Machine-learning estimates, not calculations

Fm-3m Ca(110) on P4/mmm NbIr(110) | estimated r2SCAN+rVV10 | work of separation W_sep 2.3 J m⁻²
P213 PdGa(100) on Pm-3m TiIr3(100) | estimated r2SCAN+rVV10 | work of separation W_sep 3.7 J m⁻²
P63/mmc PdTe(10-10) on Pm-3m MgAg(111) | estimated r2SCAN+rVV10 | work of separation W_sep 1.7 J m⁻²
Pb(001)/rutile-structured MgF₂(101) interface | estimated r2SCAN+rVV10 (remark: this method failed a lab check: a work of adhesion's change between two substrates) | work of separation W_sep 0.3 J m⁻²
hexagonal Co(101̄0) deposited on fcc Pd(100) | estimated r2SCAN+rVV10 | work of separation W_sep 3.6 J m⁻²
rhombohedral Y₂C(0001) deposited on cubic LiZn(111) | estimated r2SCAN+rVV10 | work of separation W_sep 1.3 J m⁻²
monoclinic Pt₃Si(111̄) deposited on hexagonal TaS₂(0001) | estimated r2SCAN+rVV10 | work of separation W_sep 1.7 J m⁻²
WC-type MoP(0001) deposited on antifluorite Ir₂P(110) | estimated r2SCAN+rVV10 | work of separation W_sep 4.8 J m⁻²